Surrogate-model predictions

Calculations on the Co-N pair (Co_i–N_Si) in diamond cubic Si [Fd-3m] with ML-HSE06 yield an Eb (neutral defects, isolated defects minus complex) of 1.74 eV.
Calculations on the P-La pair (P_Hf–La_Hf) in ferroelectric orthorhombic HfO2 with estimated HSE06 yield an Eb (neutral defects, isolated defects minus complex) of 4.48 eV.
Calculations on the Se-P pair (Se_C–P_C) in 4H-SiC with surrogate HSE06 yield an Eb (p-type limit, EF = Ev, isolated defects minus complex) of -0.9 eV.